{"compound": "Si(110)–PdAs2 interface, with O segregated at the interface", "method": "ML-r²SCAN", "interface energy per unit area [J m⁻²]": -0.35}
{"compound": "amorphous 72.7SiO2·20.3ZnO·7Al2O3", "method": "ML-r2SCAN with HSE06's shift", "remark": "a learned potential made the glass; this method failed a lab check", "estimated Tauc band gap [eV]": 5.19}
{"compound": "P (elemental phosphorus)", "space_group": "Fd-3m", "system": "P vacancy hopping, path: the easiest", "method": "ML-r2SCAN on a learned potential's paths", "diffusion barrier [eV]": 0.61}
{"compound": "amorphous Ga18Ge17Te8Se57", "method": "ML-r2SCAN+D3", "remark": "a learned potential made the glass", "ΔE_form [eV per atom]": -0.32}
{"compound": "Cs6Fe6O48Si17Sn", "space_group": "P1", "method": "ML-r2SCAN+U", "bulk elastic modulus [GPa]": 35.7}
{"compound": "In6O8RuSi2 (331)", "space_group": "Fm-3m", "method": "ML-r²SCAN", "*OOH adsorption energy ΔE from r2SCAN [eV]": 2.95}
{"compound": "BeF2", "space_group": "Cm", "method": "ML-HSE06", "estimated energy band gap [eV]": 10.32}
{"compound": "LiS2Sc (0001)", "space_group": "R-3m", "method": "ML-r²SCAN", "ionization potential (IP) [eV]": 4.45}
{"compound": "solid solution of niobium in aluminum at a temperature of 750 K", "method": "ML-r²SCAN", "Gibbs free energy of grain boundary segregation [eV]": -0.37}
{"compound": "crystalline MoPd/HfO2 stack", "method": "ML-r²SCAN", "remark": "a learned potential made the glass; this method failed a lab check", "effective workfunction Φ_eff [eV]": 4.36}
{"compound": "BiCeOS2", "space_group": "P4/nmm", "system": "O vacancy hopping, path: the easiest", "method": "ML-r2SCAN on a learned potential's paths", "diffusion barrier [eV]": 0.75}
{"compound": "As3In5S3", "space_group": "I2_12_12_1", "method": "ML-r2SCAN+rVV10", "bulk elastic modulus [GPa]": 41.6}